Neural-network predictions for possibly hypothetical materials

Q: What does ML-r2SCAN+rVV10 give for cubic LiCl(100) grown on cubic GaP(110) (remark: this method failed a lab check)?
A: The work of separation is 0.27 J/m².

Q: What does ML-r²SCAN give for sodium metaantimonate (R-3c, no. 167)?
A: The bulk modulus is 144 GPa.

Q: What does ML-r²SCAN give for a (10-10)-oriented thorium disulphide surface (P-62m, no. 189)?
A: The ionization energy is 6.07 eV.

Task: estimate the ML-HSE result for a Cr vacancy defect in Cr4O9 (R-3, no. 148) (remark: further charges may be stable).
Answer: transition level above valence band (+1/0) 1.00 eV

Q: What does ML-r2SCAN with HSE06 band edges give for RhPb on top of diamond(110) (remark: this method failed a lab check)?
A: The electron barrier is 4.09 eV.

Task: estimate the ML-r2SCAN+rVV10 result for a (310)-oriented La2S5 surface (P4_2/mnm, no. 136).
Answer: surface energy 0.65 J/m2

Task: estimate the ML-r²SCAN result for a (130)-oriented RbAsO3 surface (Pbcm, no. 57).
Answer: surface energy 0.26 J/m2

Q: What does ML-r2SCAN+rVV10 give for Sb(0001) on a RuO2(110) substrate (remark: this method failed a lab check)?
A: The work of separation is 1.21 J/m².

Q: What does ML-r2SCAN+rVV10 give for monolayer SnO on Rh(111)?
A: The unrelaxed work of separation is 2.33 J/m².

Q: What does ML-RPBE give for a (001)-oriented PaAuO4 surface (C2/m, no. 12)?
A: The adsorption energy of N by RPBE is 2.74 eV.

Task: estimate the ML-r²SCAN result for a largely disordered V3Sr electrode on a-ZrO2 (remark: a learned potential made the glass; this method failed a lab check).
Answer: effective work function 3.50 eV

Q: What does ML-r²SCAN give for a (111)-oriented ZrNi2Ta surface (P4/mmm, no. 123)?
A: The work function is 4.11 eV.

Task: estimate the ML-r2SCAN+rVV10 result for glassy Si0.37Al0.26Zr0.24Mg0.13Ox (remark: a learned potential made the glass).
Answer: density 3.40 g/cm³

Q: What does ML-HSE give for a (100)-oriented ZnSrF4 surface (I4/mcm, no. 140) (from the bulk band edges)?
A: The ionization energy is 9.62 eV.

Task: estimate the ML-r2SCAN+rVV10 result for amorphous Fe76Al12Zr12 oxide (remark: a learned potential made the glass).
Answer: density 5.02 g/cm³

Task: estimate the ML-r2SCAN+rVV10 with HSE06 band edges result for rhombohedral La4Ti3O12(0001) on orthorhombic BaCu2S2(001).
Answer: valence offset (film less substrate) -2.69 eV